Calculated results with some random noise added

Within approximate HSE06, the N–Be complex (NO–BeGa) in beta-Ga<sub>2</sub>O<sub>3</sub> (C2/m) (remark: Be_Ga–N_O(+4) has rearranged away from the named sites; Be_Ga–N_O(+4) may not be converged; the host may rearrange around Be_Ga–N_O(+3); the host may rearrange around Be_Ga–N_O(+4)) is found to have a (3+/4+) charge transition level above the VBM of 1.04 eV.
Si migration by the interstitial mechanism in HfO2 (Pca21) (polar orthorhombic, charge +4) was studied in approximate r2SCAN, where its [0 0 1] migration barrier equals 2.18 eV.
Al migration by the interstitial mechanism in Si3N4 (P63/m) (β-phase, charge +3) was studied in approximate HSE06, where its [0 0 1] migration barrier equals 0.27 eV.
Within approximate HSE06, the vacancy–Ga complex (VAl–GaAl) in α-Al<sub>2</sub>O<sub>3</sub> (R-3c) (remark: Ga_Al–v_Al(+3) can rearrange into a lower defect; Ga_Al–v_Al(+2) can rearrange into a lower defect; Ga_Al–v_Al can rearrange into a lower defect) is found to have a (2+/3+) charge transition level above the VBM of -0.45 eV.
A H interstitial (H<sub>i</sub>) in β-SiC was studied in approximate HSE06, where its (−/+) charge transition level above the VBM equals 1.13 eV.
The vacancy–S complex (VGa–SN) in GaN was studied in approximate HSE06 (remark: S_N–v_Ga can rearrange into a lower defect), where its pair binding energy (E<sub>F</sub> at midgap, energy released on pairing) equals 2.49 eV.
Sc on Hf's site next to interstitial H in HfZrO4 (Pc) (an ordered alloy) was studied in approximate HSE06, where its pair binding energy (neutral pair from neutral constituents, energy released on pairing) equals 5.16 eV.
Within approximate HSE06, Mg on C's site next to O on C's site in C (Fd-3m) is found to have a (2−/−) charge transition level above the VBM of 4.34 eV.
Within approximate HSE06, a F interstitial (F<sub>i</sub>) in quartz (SiO<sub>2</sub>) (P3<sub>2</sub>21) (remark: F_i(+1) can rearrange into a lower defect; F_i can rearrange into a lower defect) is found to have a (0/+) charge transition level above the VBM of 0.59 eV.